Approximate values from a learned model for real and hypothetical materials

[ML-r²SCAN] Ga in hcp Co at 550 K: free energy of segregation to grain boundaries = -0.2 eV